Output of a DFT surrogate (not calculations)

According to ML-r2SCAN with HSE06 band edges, yttrium on a diamond (110) substrate (remark: this method failed a lab check) has an n-SBH of 4.22 eV.